Machine-learning estimates (not simulated directly)

formula	space group	case	method	remark	result
crystalline Ta3V electrode on a-ZrO2	-	-	ML-DFT-r2SCAN	a learned potential made the glass; this method failed a lab check	gate electrode EWF 3.7 eV
trigonal YbPS	P312	-	ML-DFT-HSE06	-	estimated E_g 0.2 eV
monoclinic Os2Ca2Ba3N6	C2/c	calcium on the barium site, defect formation energy minimized over growth conditions	ML-r2SCAN with HSE06 band edges	further charges may be stable	formation energy with the Fermi level at midgap 0.1 eV
hexagonal PdScGe	P-62m	-	ML-DFT-r2SCAN	-	bulk resistivity at room temperature 53 μΩ-cm